Surrogate-model predictions for real and hypothetical materials

ML-DFT-r2SCAN run on KGaBi (#57) finished: atomisation energy per atom = 2.35 eV atom⁻¹
ML-DFT-r2SCAN run on MgAlCuRh (#146) finished: interband imaginary permittivity ε″ at 1.5 eV = 14.6